Estimates for ideal, clean interfaces

Crystal & Theory & Remark & Work of separation [J/m²] \\
\hline
I-42d CuInSe2(110) on Fm-3m Rb2Te(110) & surrogate r2SCAN+rVV10 & - & 0.57 \\
tetragonal barium titanate (110)/cubic lanthanum oxide (110) & surrogate r2SCAN+rVV10 & - & 1.72 \\
RuAl(110) on TaN(10−11) (ε-TaN structure) & surrogate r2SCAN+rVV10 & this method has passed no lab check, and failed one on pairs that react & 3.61 \\
ErMg(111)/CuAu(101) & surrogate r2SCAN+rVV10 & - & 2.97 \\
BiTi8O7(010)/ditellurium pentoxide (100) & surrogate r2SCAN+rVV10 & this method failed a lab check: work of separation & 3.03 \\
Pnma PdSi(011) on Cmcm BaPdS2(010) & surrogate r2SCAN+rVV10 & this method failed a lab check: work of separation & 1.48 \\
zirconium ditelluride (0001)/Ag2BaGeS4(100) & surrogate r2SCAN+rVV10 & this method failed a lab check: work of separation & 0.26 \\
yttrium diboride (11-20)/ditantalum boride (001) & surrogate r2SCAN+rVV10 & - & 3.63 \\
Pm-3m ErMg(111) on P-3m1 SrMg2As2(0001) & surrogate r2SCAN+rVV10 & this method failed a lab check: work of separation & 1.52 \\
HoTl(100)/silver(111) & surrogate r2SCAN+rVV10 & - & 2.31 \\
dimolybdenum nitride (101)/RbTbSe2(10-14) & surrogate r2SCAN+rVV10 & this method failed a lab check: work of separation & 1.8 \\
LaCu2(0001)/terbium monotelluride (100) & surrogate r2SCAN+rVV10 & - & 1.43 \\
YbIn(110)/ditantalum nitride (10-10) & surrogate r2SCAN+rVV10 & - & 2.89 \\
YbPd(110)/zinc orthostannate (010) [spinel (110)] & surrogate r2SCAN+rVV10 & this method failed a lab check: work of separation & 3.19 \\
silicon(110)/strontium nitride iodide (0001) & surrogate r2SCAN+rVV10 & - & 0.51 \\
HfW2(100)/thorium monoselenide (100) & surrogate r2SCAN+rVV10 & - & 2.54 \\